At the ML-r2SCAN+rVV10 level, KBaS2 (space group P63/mmc) shows a magnetic moment per atom of 0.00 μ_B/atom.
At the ML-DFT (r2SCAN) level, monoclinic YPd2Cu2Ge (space group Pm) shows a magnetic moment per atom of 0.00 μ_B/atom.
At the ML-DFT (r2SCAN) level, Ba4Zn6In2Ag3Pd3 (space group P4mm) shows a magnetic moment per atom of 0.00 μ_B/atom.
According to ML-DFT (r2SCAN), rhombohedral Cu5AlS4 (space group R3m) has a magnetic moment per atom of 0.00 μ_B/atom.